Estimates, from a fitted model

ML-estimated band gap energy [eV]:
NaCuZrS3 is 1.51
SrSn7P10 is 0.80
CuGa0.8In0.2Te2 is 1.23
B4Ba2.4O12Pr2Sr0.6 is 5.37
Na2CdGe1.9Si0.1S6 is 2.84
Ho0.15Er0.85AgSe2 is 1.79
Nb0.98Ta0.02S2NCl6 is 2.13
GdAl0.85Cr0.15O3 [#62] is 5.14
AgAl0.81Ga0.19Te2 [I-42d] is 1.98
Cs2Sn2PdS6 is 1.96
Na0.03Li0.97N6 is 4.74
Sr3Ta4Nb4HgO24 is 3.47
CsAg2PSe4 is 2.30
Bi4Si2.25Sn0.75S12 is 1.50
Se0.95S0.05 is 1.91
Sr3S3BrO8 is 5.18